Properties predicted by machine learning (not simulated directly)

## tetragonal InAu2CaSr (I-4m2)
ML-DFT (r2SCAN) results
shear wave velocity: 1.43 km/s

## triclinic C18H22Br4Hg2Te2 (P-1)
ML-r2SCAN+rVV10 results
shear wave velocity: 1.24 km/s

## monoclinic Ag2CrF8 (C2/m)
ML-r2SCAN+U+rVV10 results
shear wave velocity: 1.79 km/s

## cubic Mg10Gd6Sb11 (Pm-3m)
ML-DFT (r2SCAN) results
shear wave velocity: 2.32 km/s

## hexagonal Pt10Ni2Fe15Ti18La3 (P-62m)
ML-DFT (r2SCAN) results
shear wave velocity: 2.40 km/s

## cubic Al2Mg3Na2F14 (I2_13)
ML-DFT (r2SCAN) results
shear wave velocity: 3.65 km/s

## B6N (R-3m)
ML-DFT (r2SCAN) results
shear wave velocity: 6.56 km/s

## monoclinic MnSbSe4 (C2/m)
ML-r2SCAN+rVV10 results
shear wave velocity: 1.82 km/s

## orthorhombic Nb6Si2Ga (Immm)
ML-DFT (r2SCAN) results
shear wave velocity: 3.61 km/s

## orthorhombic Rh10Cu10Zn3Al2 (Cmmm)
ML-DFT (r2SCAN) results
shear wave velocity: 2.60 km/s

## tetragonal NiZr4Ge (I422)
ML-DFT (r2SCAN) results
shear wave velocity: 2.19 km/s

## AlMoV4 (F-43m)
ML-DFT (r2SCAN) results
shear wave velocity: 2.55 km/s

## orthorhombic La2RhSbO7 (Imma)
ML-r2SCAN+U results
shear wave velocity: 3.47 km/s

## orthorhombic Co3TiSc2 (Cmmm)
ML-DFT (r2SCAN) results
shear wave velocity: 3.57 km/s

## orthorhombic MnZr4V6O24 (Pnn2)
ML-r2SCAN+U results
shear wave velocity: 3.18 km/s

## tetragonal CuTi6Ge (P4/mmm)
ML-DFT (r2SCAN) results
shear wave velocity: 3.19 km/s

## RhIrTe4 (P2/m)
ML-r2SCAN+rVV10 results
shear wave velocity: 1.64 km/s

## orthorhombic SnAg2Te2S (Cmc2_1)
ML-r2SCAN+rVV10 results
shear wave velocity: 1.42 km/s

## BaMgZnV2O8 (Iba2)
ML-DFT (r2SCAN) results
shear wave velocity: 3.08 km/s

## triclinic Pt5AgS8 (P1)
ML-DFT (r2SCAN) results
shear wave velocity: 1.95 km/s

## orthorhombic PdTi3O8 (Immm)
ML-DFT (r2SCAN) results
shear wave velocity: 4.58 km/s

## AgInTeSe (I212121)
ML-r2SCAN+rVV10 results
shear wave velocity: 1.46 km/s

## monoclinic InAu8Mn2 (C2/m)
ML-DFT (r2SCAN) results
shear wave velocity: 1.35 km/s

## hexagonal Y2N (P6_3mc)
ML-DFT (r2SCAN) results
shear wave velocity: 2.74 km/s